Q: What does ML-DFT-r2SCAN give for Hf4MoGe3 in I4/mcm?
A: The room-temperature resistivity is 86 uOhm cm.